All results below come from a machine-learned surrogate that estimates what the named method would give; none is a calculation or measurement. Some random noise has been added.

With estimated HSE06, the complex binding energy (sum of the two neutral formation energies minus that of the neutral pair) for the first-neighbour pair formed by P at a site normally held by O and one Pd atom in an interstitial position in anatase TiO2 is 2.4 eV.
In this work, the binding energy for the V_S defect in the first coordination shell of substitutional As on the Zn site in ZnS (remark: all defects neutral) at the estimated HSE06 level is 3.2 eV.
For BN (P63/mmc) with the S_N substitutional defect sitting right next to one Ge atom in place of a host B atom (remark: all defects neutral), estimated HSE06 gives the pair binding energy as 3.28 eV.
The estimated HSE06 functional places the pairwise binding energy for zinc-blende ZnS containing Cl occupying one S site and the S vacancy as nearest neighbours (remark: all defects neutral) at 1.5 eV.
In this work, the neutral-pair binding energy for one Nb atom in an interstitial position paired with the O interstitial at nearest-neighbour distance in C at the estimated HSE06 level is about 5.2 eV.
Note that the estimated HSE06 complex binding energy (sum of the two neutral formation energies minus that of the neutral pair) for the B_Zn substitutional defect paired with Br substituting for Te at nearest-neighbour distance in ZnTe is 0.55 eV.
Turning to the nearest-neighbour pair of a single Bi atom replacing O and a single Pd atom replacing Ti in rutile TiO2, the estimated HSE06 pair dissociation energy (energy needed to split the neutral pair into isolated neutral defects) amounts to 3.6 eV.
We report the estimated HSE06 pair stabilization energy (energy saved by combining two neutral defects into a neutral complex) for a complex of Ta on the Sc sublattice and Ge at a site normally held by Sc at nearest-neighbour separation in Sc2O3 as 0.42 eV.
For the nearest-neighbour pair of B at an interstitial site and the As-on-Ga substitution in β-Ga2O3, the estimated HSE06 neutral-pair binding energy (positive when the pair is more stable than its separate neutral parts) is 0.2 eV.
Density functional theory with estimated HSE06 puts the binding energy (neutral pair relative to its separate neutral parts, positive if bound) for the C_i defect and interstitial W on neighbouring sites in CeO2 at 1.8 eV.
The predicted defect-pair binding energy (all species neutral, positive for attraction) for In2O3 with the C_O substitutional defect sitting right next to the Fe_i defect, using estimated HSE06, is 2.51 eV.
Note that the estimated HSE06 pair binding strength (energy by which the neutral pair lies below its separate neutral constituents) for the nearest-neighbour pair of La substituting for Zn and the V_Te defect in ZnTe is 0.96 eV.
